Properties predicted by machine learning for known or invented materials:

Within ML-r2SCAN, SrScGaAu2 (space group I-4m2) is found to have a states at Fermi level with spin-orbit coupling of 0.574 per eV per atom. Within ML-r2SCAN, Mg8Fe2Al (space group No. 123) is found to have a transverse sound speed of 3.50 km/s. Within ML-r2SCAN + SOC, Nd2AlGaTeO9 (space group No. 150) is found to have a valence spin splitting coefficient α of 0.1161 eV Å. Within ML-r2SCAN, MoOs3Al2 (space group P-3m1) is found to have a highest phonon frequency of 399 cm-1. Within ML-r2SCAN, Zr6InSb2 (space group No. 189) is found to have a formation energy with spin-orbit coupling of -0.60 eV/atom. Within ML-r2SCAN, EuNi2P2 (space group I4/mmm) is found to have a spin polarisation at Fermi level of 16 %. protactinium nitride (100) (Fm-3m) with a niobium-tin(100) (Pm-3n) overlayer was studied in ML-r2SCAN+rVV10, where its contact potential equals 1.05 eV. Within ML-r2SCAN + SOC, NaLiMgCl4 (space group No. 74) is found to have a r2SCAN gap with the coupling of 6.01 eV. UVO3(MnO4)(SeO4) (space group P-1) was studied in ML-r2SCAN+D4, where its density equals 4.71 g/cm³. Within ML-r2SCAN, CaCr9In3Ni3P10 (space group P-6m2) is found to have an interband ε2 (0.75 eV) of 30.6. CaPdBa5 (space group P4/mmm) was studied in ML-r2SCAN, where its width of hyperbolic range equals 0.000 eV. Within ML-r2SCAN, CsSnClO6 (space group No. 182) is found to have a r2SCAN gap without the coupling of 3.44 eV.